Estimates from a network trained on simulations for possibly hypothetical materials.

Within ML-DFT-r2SCAN, tantalum vanadium antimonide (TaV2Sb) (#131) is found to have a calculated density of 10 g cm⁻³.